Machine-learning estimates, not calculations

{"formula": "zircon, ZrSiO4", "case": "Ga on O moving with a neighbouring V_O in charge state +1", "xc": "ML-r2SCAN", "diffusion barrier [eV]": 3.27}
{"formula": "LaAlO3", "sg": "R-3c", "case": "Mn migration by the interstitial mechanism, rhombohedral, charge +2", "xc": "ML-estimated HSE06", "rate-limiting migration barrier [eV]": 1.8}
{"formula": "WSe2", "sg": "P63/mmc", "case": "Si interstitial [0], bulk 2H", "xc": "ML-predicted r2SCAN", "activation energy for migration [eV]": 1.04}
{"formula": "germanium", "case": "interstitial W atoms [+2]", "xc": "surrogate r2SCAN", "migration energy [eV]": 1.12}
{"formula": "SnO", "case": "Co interstitial with charge 0, tetragonal", "xc": "surrogate r2SCAN", "kinetic barrier to long-range diffusion [eV]": 0.51}
{"formula": "rhombohedral YOF", "case": "Ti(Y) diffusing via V(Y) with charge -2", "xc": "ML-estimated HSE06", "long-range migration barrier [eV]": 3.03}
{"formula": "HfO2", "case": "interstitial Si atoms [+2], polar orthorhombic", "xc": "ML-r2SCAN", "energy barrier for diffusion (excluding formation) [eV]": 1.81}
{"formula": "CdTe", "sg": "F-43m", "case": "P interstitial carrying total charge +3, zinc-blende", "xc": "ML-estimated r2SCAN", "migration barrier [eV]": 1.02}
{"formula": "InP", "case": "interstitial Mo atom with charge +2, zinc-blende", "xc": "ML-predicted r2SCAN", "activation energy for migration [eV]": 1.23}
{"formula": "Cu2O", "case": "N_i carrying total charge 0, cuprite", "xc": "surrogate r2SCAN", "migration enthalpy [eV]": 0.91}
{"formula": "Si", "sg": "Fd-3m", "case": "+3 state of interstitial Sb atoms, diamond-cubic", "xc": "ML-estimated r2SCAN", "migration energy [eV]": 1.51}
{"formula": "GeO2", "case": "Fe substituting Ge and migrating via a Ge vacancy in the 0 charge state, rutile", "xc": "ML-predicted HSE06", "activation energy for migration [eV]": 3.02}
{"formula": "rock-salt TiN", "case": "Zn_N-V_N pair", "xc": "surrogate r2SCAN", "rate-limiting migration barrier [eV]": 3.37}
{"formula": "SiC", "sg": "P63mc", "case": "Au on Si moving with a neighbouring V_Si in the -1 charge state, 4H", "xc": "ML-r2SCAN", "migration enthalpy [eV]": 3.98}
{"formula": "fluorite-type NiSi2", "case": "H interstitial", "xc": "ML-r2SCAN", "migration barrier [eV]": 0.45}
{"formula": "AlN", "case": "Cd_Al-V_Al pair in charge state -4, wurtzite", "xc": "ML-predicted HSE06", "diffusion barrier [eV]": 2.45}